# Predictions of a model fitted to DFT for real and hypothetical materials (not calculations)

With ML-r2SCAN meta-GGA, we obtain for Ba6La3NiPt3Pb6 (space group C222) a resistivity at 300 K of 125 μΩ cm.
With ML-r2SCAN meta-GGA, we obtain for B2 Ge1 N2 V4 (space group P-6m2) a resistivity at 300 K of 34.1 μΩ cm.
Calculations on Co3 Ge1 Ni3 Ti1 (space group P6422) with ML-r2SCAN meta-GGA yield a resistivity at 300 K of 43.3 μΩ cm.
Calculations on Ca2 Ni4 Si1 Sn1 (space group P-3m1) with ML-r2SCAN meta-GGA yield a resistivity at 300 K of 11.9 μΩ cm.
Calculations on C1 Ni1 Sr1 (space group Cmce) with ML-r2SCAN meta-GGA yield a resistivity at 300 K of 27.7 μΩ cm.
With ML-r2SCAN meta-GGA, we obtain for Nb1 Ru1 Ta1 W1 (space group F-43m) a resistivity at 300 K of 10.8 μΩ cm.
With ML-r2SCAN meta-GGA, we obtain for La2Ag20PdRh3 (space group R-3m) a resistivity at 300 K of 22.5 μΩ cm.
With ML-r2SCAN meta-GGA, we obtain for Zr2In2Cu (space group Immm) a resistivity at 300 K of 45.9 μΩ cm.
With ML-r2SCAN meta-GGA, we obtain for Bi2 C2 Th2 Y1 (space group R-3m) a resistivity at 300 K of 38.3 μΩ cm.
With ML-r2SCAN meta-GGA, we obtain for TaCr4Al (space group F-43m) a resistivity at 300 K of 24.1 μΩ cm.
Calculations on CsNa2Ge17 (space group Pmc21) with ML-r2SCAN meta-GGA yield a resistivity at 300 K of 55 μΩ cm.
Calculations on V2BN (space group Cmcm) with ML-GGA-PBEsol yield a resistivity at 300 K of 24.9 μΩ cm.
Calculations on Mo7 W1 (space group P-6m2) with ML-r2SCAN meta-GGA yield a resistivity at 300 K of 7.2 μΩ cm.
Calculations on Al30 Ca8 V1 Zr2 (space group P-6m2) with ML-r2SCAN meta-GGA yield a resistivity at 300 K of 42.7 μΩ cm.
Calculations on Pt2HfAl2Au (space group P4/mmm) with ML-r2SCAN meta-GGA yield a resistivity at 300 K of 16.6 μΩ cm.
Calculations on As8 B12 Mg3 P4 Sc15 (space group R-3m) with ML-GGA-PBEsol yield a resistivity at 300 K of 27.5 μΩ cm.